crystal & space group & theory & R at the reflectance dip [%] \\
\hline
CuSn$_3$ & Immm, #71 & ML-r2SCAN & 74 \\
AlHf$_2$N & R3m, #160 & ML-r2SCAN & 45 \\
ScAsS & I4/mmm & ML-r2SCAN & 39 \\
In$_6$RhCa$_2$ & P$\bar{3}$m1, #164 & ML-r2SCAN & 54 \\
Mo$_4$Ta$_3$Sb & R3, #146 & ML-r2SCAN & 54 \\
Y4C11 & P-3m1 & ML-r2SCAN & 13 \\
Zn$_6$Au$_3$Pd$_2$ & Cmmm, #65 & ML-r2SCAN & 45 \\
Al$_4$Ga$_4$Ag$_3$ & R3m, #160 & ML-r2SCAN & 78 \\
Pt$_3$P$_2$O & C2/m, #12 & ML-r2SCAN & 41 \\
NiRhP & F$\bar{4}$3m, #216 & ML-r2SCAN & 43 \\
Ta$_2$OsNb & P4/mmm, #123 & ML-r2SCAN & 52 \\
AgPd$_2$Ca & P4/mmm, #123 & ML-r2SCAN & 43 \\
Ru$_2$Pd$_9$Cu$_8$Ti$_4$ & P4$_2$/nmc, #137 & ML-r2SCAN & 58 \\
Al$_2$RhSc & Cmcm, #63 & ML-r2SCAN & 44 \\
Cu2PdSb & P31 & ML-r2SCAN & 53 \\
AgZr$_2$YN & P4/mmm, #123 & ML-r2SCAN & 46 \\
Pt$_2$PdZn$_3$Y$_3$ & P$\bar{6}$2m, #189 & ML-r2SCAN & 42 \\
AgTiMgSc & P4mm, #99 & ML-r2SCAN & 54 \\
Sr6Sc3Al3Cu3Au16 & Cm & ML-r2SCAN & 48 \\
Dy$_{16}$GaSiSn$_3$Ge$_3$ & I4/mmm, #139 & ML-r2SCAN & 41 \\
CsFe3Ru2S5 & I4/mmm & ML-r2SCAN & 34 \\
In$_4$AuCu$_{15}$ & P4/mmm, #123 & ML-r2SCAN & 49 \\
SrHg2 & P6/mmm & ML-r2SCAN & 40 \\
ordered Ba$_{0.2}$Sr$_{0.8}$Al & P4/mmm, #123 & ML-r2SCAN & 54 \\